These calculated values have been blurred a little, so none is exact.

Checked the approximate DFT-r2SCAN segregation energy (from the interior of Si) for the Si<sub>0.5</sub>Ge<sub>0.5</sub>/Si(110) heterojunction with B on an interfacial Ge or Si site (sheet concentration of 1.19×10¹⁴ atoms/cm²) (remark: the alloy is an ordered stand-in) and got about -0.2 eV.
Q: What is the approximate DFT-r2SCAN segregation energy (from the interior of Al0.25Ga0.75As) for P in place of As at the interface of Al0.25Ga0.75As on GaAs(001) (1.56×10¹⁴ per cm²)? A: about 0.02 eV.
This section concerns the Si<sub>0.5</sub>Ge<sub>0.5</sub>/Si(111) heterojunction with Zn on an interfacial Ge or Si site (sheet concentration of 1.95×10¹⁴ atoms/cm²) (remark: the alloy is an ordered stand-in), whose segregation energy (from the interior of Si) in approximate DFT-HSE06 is -0.56 eV.
If approximate DFT-r2SCAN is used for the Na interstitial at the interface between the Si layer and the underlying Si<sub>0.75</sub>Ge<sub>0.25</sub>(001) (sheet concentration of 0.83×10¹⁴ atoms/cm²) (remark: the alloy is an ordered stand-in), the resulting segregation energy (from the interior of Si) is -0.12 eV.
Approximate DFT-r2SCAN segregation energy (from the interior of In0.5Al0.5As) for interstitial H at the In<sub>0.5</sub>Al<sub>0.5</sub>As/In<sub>0.5</sub>Ga<sub>0.5</sub>As(001) interface (sheet concentration of 1.44×10¹⁴ atoms/cm²): about -0.20 eV.
Density functional theory with approximate DFT-r2SCAN puts the segregation energy (from the interior of Ge) for indium substituted for germanium or silicon at the interface of Ge grown on Si(001) (sheet concentration of 1.69×10¹⁴ atoms/cm²) at 0.09 eV.
For S in place of Ge or Si at the interface of Si0.5Ge0.5 on Ge(001) (1.55×10¹⁴ per cm²) (remark: the alloy is an ordered stand-in), approximate DFT-HSE06 gives the segregation energy (from the interior of Si0.5Ge0.5) as 0.03 eV.
With exchange and correlation described by approximate DFT-r2SCAN, the segregation energy (from the interior of GaAs) for Sb_As or Sb_P at the In<sub>0.5</sub>Ga<sub>0.5</sub>P/GaAs(001) interface (sheet concentration of 1.56×10¹⁴ atoms/cm²) is about 0.1 eV.
The value we adopt for the approximate DFT-r2SCAN segregation energy (from the interior of Si0.75Ge0.25) of Mg in place of Ge or Si at the interface of Si on Si0.75Ge0.25(001) (1.66×10¹⁴ per cm²) (remark: the alloy is an ordered stand-in) is about -0.1 eV.
